# Neural-network predictions for known or invented materials (not simulated directly)

Ca6Al2V5Ag7W in No. 65 by ML-r²SCAN → plasma frequency 2.17 eV
Y2Rh12P7 in No. 147 by ML-r²SCAN → plasma frequency 2.18 eV
Dy3Co2Cu2P4 in No. 164 by ML-r²SCAN → plasma frequency 2.94 eV
CaPdPt in P-6m2 by ML-r²SCAN → plasma frequency 3.89 eV
GaAlSn in No. 14 by ML-r²SCAN → plasma frequency 7.01 eV
Bi2Rh2AuSe2 in No. 8 by ML-r²SCAN → plasma frequency 2.73 eV
La2YGe6 in No. 38 by ML-r²SCAN → plasma frequency 3.40 eV
ScNiZn in C2/m by ML-r²SCAN → plasma frequency 4.19 eV
Ca4GaSn3Hg in No. 123 by ML-r²SCAN → plasma frequency 5.17 eV
Ti8C3N4 in P1 by ML-r²SCAN → plasma frequency 3.13 eV
ordered Hf0.5Zr0.5Ni3 in No. 194 by ML-r²SCAN → plasma frequency 2.46 eV
Zn4CO in No. 1 by ML-r²SCAN+U → plasma frequency 3.74 eV
Hf4Sc5AuN5 in No. 160 by ML-r²SCAN+rVV10 → plasma frequency 2.79 eV
Fe12Ni5Pt2Au5 in No. 71 by ML-r²SCAN → plasma frequency 5.33 eV
CoInCr4Se8 in No. 160 by ML-r²SCAN → plasma frequency 0.78 eV
Sr2Pd4InSn3 in P-4m2 by ML-r²SCAN → plasma frequency 4.77 eV